Properties predicted by machine learning (not first-principles results):

Formula & Space group & Case & Functional & Formation energy of a close antisite pair [eV] \\
\hline
Zr$_{5}$Si$_{2}$As & I4/mcm & As–Si antisite pair, charge: 0 & ML-DFT (r2SCAN) & 0.71 \\